## Mg6Cu2BTe12Pt6 (space group P-3m1), neutral Mg vacancy, Mg-rich
ML-DFT-r2SCAN results
defect formation energy: 2.46 eV

## trigonal Sm2O2(O2) (space group P-3m1, No. 164)
ML-DFT-r2SCAN results
bulk modulus: 131 GPa